These calculated values have been blurred a little, so none is exact

Formula & Case & Functional & Remark & +5/+4 transition level relative to the CBM (downward) [eV] \\
\hline
polar orthorhombic HfO2 & substitutional Si on the Hf sublattice beside a N atom occupying an O site & approximate HSE06 & N_O–Si_Hf(+5) has rearranged away from the named sites; N_O–Si_Hf(+5) may not be converged; N_O–Si_Hf(+4) has rearranged away from the named sites & 5.06 \\